Predictions of a model fitted to DFT for possibly hypothetical materials (not simulated directly)

Q: What does ML-HSE06 give for CrSe2Sn [P21/m]?
A: The estimated bandgap energy is 0.00 eV.